About these data: all values are estimated by a machine-learned model of the named method and are neither calculated nor measured. Some random noise has been added.

[estimated HSE06] The total binding energy for a complex of one vacancy and one N and three Ga on adjoining lattice sites in germanium (remark: all defects neutral) is about 3.2 eV.
For reference, the estimated HSE06 trapping energy (energy released when the neutral cluster binds one more neutral interstitial) for Ge containing interstitial Ti attached to a vacancy decorated with one Te on adjacent substitutional sites is 3.0 eV.
The short answer is that the estimated HSE06 complex binding energy (sum of the two neutral formation energies minus that of the neutral pair) for silicon containing Ag at a site normally held by Si and Mn substituting for Si as nearest neighbours is 0.63 eV.
Evaluating the interstitial detachment energy (cost of moving the added interstitial far from the cluster, all species neutral) for Hf at an interstitial site added to a vacancy with three Sb on neighbouring lattice sites in Si with estimated HSE06 gives 2.0 eV.
At the estimated HSE06 level, the neutral-pair binding energy for an extra W atom between lattice sites as a nearest neighbour of Ca on a host lattice site in Ge (Fd-3m) is about 2.3 eV.
Turning to an extra W atom between lattice sites attached to the dopant-decorated vacancy Si3V in germanium (remark: all defects neutral), the estimated HSE06 interstitial-to-cluster binding energy amounts to 3.7 eV.
Note on the Pd interstitial as a nearest neighbour of Na on the Ge sublattice in SiGe, ordered as zinc blende (the real alloy is random): pair binding energy (neutral charge states, negative if unbound) with estimated HSE06 is 2.58 eV.
Within the estimated HSE06 approximation, the defect binding energy (pair and separate parts all uncharged, positive means bound) for silicon containing one Se atom in place of a host Si atom and Be at a site normally held by Si as nearest neighbours takes the value about 2.6 eV.
Within the estimated HSE06 approximation, the pair binding energy for an extra Hf atom between lattice sites and the Mn_Ge substitutional defect on neighbouring sites in SiGe (remark: all defects neutral) takes the value about 2.6 eV.
The short answer is that the estimated HSE06 neutral complex binding energy for F at a site normally held by Si with Cr at a site normally held by Si as its nearest neighbour in silicon is about 2.6 eV.
The sequential binding energy (energy with which the preformed neutral cluster holds one further neutral interstitial) obtained with estimated HSE06 for the defect in Si (Fd-3m) made by adding a single Pd interstitial to the vacancy-centred Al3V cluster is 3.0 eV.
Density functional theory with estimated HSE06 puts the neutral-state binding energy for the 1NN complex of an interstitial vanadium atom with Sb occupying one Si site in SiGe, ordered as zinc blende (the real alloy is random) at -0.34 eV.
In estimated HSE06, the trapping energy (energy released when the neutral cluster binds one more neutral interstitial) associated with the Mg2V complex in Si after capturing an interstitial Ti atom is 1.4 eV.
This section concerns SiGe (F-43m) with vanadium occupying one Ge site sitting right next to Ni occupying one Si site (remark: all defects neutral), whose defect-defect binding energy in estimated HSE06 is about 1.9 eV.
In estimated HSE06, the neutral-pair binding energy (positive when the pair is more stable than its separate neutral parts) associated with the nearest-neighbour configuration of O occupying one Ge site and one H atom in an interstitial position in SiGe, ordered as zinc blende (the real alloy is random) is 2.23 eV.
